Surrogate-model predictions

Q: What does surrogate r²SCAN+rVV10 give for P6<sub>3</sub>/mmc AuSn(10-11) covered by Immm Ti<sub>3</sub>B<sub>4</sub>(001)?
A: The ideal work of separation is 3.04 J/m2.

Q: What does surrogate r²SCAN+rVV10 give for R-3m LiPb(11-20) on Fd-3m Si(100) (remark: this method failed a lab check: work of separation)?
A: The ideal work of separation is 1.46 J/m2.

Task: estimate the surrogate r²SCAN+rVV10 result for P-43m Cu<sub>3</sub>TaS<sub>4</sub>(100) covered by Cmc2<sub>1</sub> Bi<sub>2</sub>GeO<sub>5</sub>(100).
Answer: ideal work of separation 0.64 J/m2

Task: estimate the surrogate r²SCAN+rVV10 result for Pna2<sub>1</sub> MgSiN<sub>2</sub>(010) covered by Pnma Cr<sub>3</sub>C(011) (remark: this method failed a lab check: work of separation).
Answer: ideal work of separation 3.03 J/m2

Task: estimate the surrogate r²SCAN+rVV10 result for P-3m1 PtSe<sub>2</sub>(0001) covered by Pm-3m Ni<sub>3</sub>Si(111).
Answer: ideal work of separation 1.45 J/m2

Q: What does surrogate r²SCAN+rVV10 give for P6<sub>3</sub>mc GaN(10-10) covered by F-43m ZnS(100)?
A: The ideal work of separation is 1.2 J/m2.

Task: estimate the surrogate r²SCAN+rVV10 result for Pmmn Cu<sub>3</sub>Sn(100) covered by P6/mmm ZrB<sub>2</sub>(0001).
Answer: ideal work of separation 3.55 J/m2

Q: What does surrogate r²SCAN+rVV10 give for Cmc2<sub>1</sub> Si<sub>2</sub>N<sub>2</sub>O(110) covered by Fm-3m Co(110) (remark: this method failed a lab check: work of separation)?
A: The ideal work of separation is 1.99 J/m2.

Q: What does surrogate r²SCAN+rVV10 give for P63/mmc AgAlO2(10-10) on F-43m BeTe(110)?
A: The ideal work of separation is 0.73 J/m2.

Q: What does surrogate r²SCAN+rVV10 give for F-43m ZnTe(110) covered by P6<sub>2</sub>22 NbGe<sub>2</sub>(10-10) (remark: this method failed a lab check: work of separation)?
A: The ideal work of separation is 1.05 J/m2.

Task: estimate the surrogate r²SCAN+rVV10 result for Pm-3m TbZn(100) covered by I4/mcm Mo<sub>2</sub>B(211).
Answer: ideal work of separation 3.64 J/m2

Q: What does surrogate r²SCAN+rVV10 give for P4/mbm Nb<sub>3</sub>B<sub>2</sub>(110) covered by I4/mcm Ta<sub>2</sub>Si(112)?
A: The ideal work of separation is 5.05 J/m2.

Task: estimate the surrogate r²SCAN+rVV10 result for Fm-3m Ni(100) covered by Pmmn RuB<sub>2</sub>(110).
Answer: ideal work of separation 4.46 J/m2

Q: What does surrogate r²SCAN+rVV10 give for I4/mmm Dy2O2Te(103) on Fd-3m ZnGa2O4(110)?
A: The ideal work of separation is 1.31 J/m2.

Task: estimate the surrogate r²SCAN+rVV10 result for P63/mmc Ti2GaN(0001) on R-3 MgTiO3(0001) (remark: this method failed a lab check: work of separation).
Answer: ideal work of separation 3.01 J/m2

Task: estimate the surrogate r²SCAN+rVV10 result for R-3m Ge<sub>4</sub>As<sub>2</sub>Te<sub>7</sub>(0001) covered by I4/mcm Fe<sub>2</sub>B(001) (remark: this method failed a lab check: work of separation).
Answer: ideal work of separation 1.5 J/m2

Task: estimate the surrogate r²SCAN+rVV10 result for Pm-3m RbGeI<sub>3</sub>(110) covered by P6<sub>3</sub>/mmc PdTe(10-10) (remark: this method failed a lab check: work of separation).
Answer: ideal work of separation 0.25 J/m2

Task: estimate the surrogate r²SCAN+rVV10 result for P-3m1 SrMg<sub>2</sub>N<sub>2</sub>(10-11) covered by P-1 Mg<sub>2</sub>V<sub>2</sub>O<sub>7</sub>(010).
Answer: ideal work of separation 0.87 J/m2

Q: What does surrogate r²SCAN+rVV10 give for R-3 CaPdF6(01-12) on P31c Si3N4(10-10)?
A: The ideal work of separation is 2.14 J/m2.

Q: What does surrogate r²SCAN+rVV10 give for Fm-3m AgCl(110) covered by Im-3m W(111) (remark: this method failed a lab check: work of separation)?
A: The ideal work of separation is 2.23 J/m2.

Task: estimate the surrogate r²SCAN+rVV10 result for F-43m BeTe(100) covered by P4<sub>2</sub>/n Hf<sub>3</sub>Ge(100) (remark: this method failed a lab check: work of separation).
Answer: ideal work of separation 2.16 J/m2

Q: What does surrogate r²SCAN+rVV10 give for Pnma MoO<sub>3</sub>(100) covered by P-1 Nb<sub>2</sub>Se<sub>9</sub>(010)?
A: The ideal work of separation is 0.29 J/m2.

Q: What does surrogate r²SCAN+rVV10 give for Fm-3m Ba2MgWO6(110) on I-42d CuGaS2(101)?
A: The ideal work of separation is 0.6 J/m2.

Q: What does surrogate r²SCAN+rVV10 give for Pm-3m SrHg(111) covered by Fm-3m HfC(100)?
A: The ideal work of separation is 1.39 J/m2.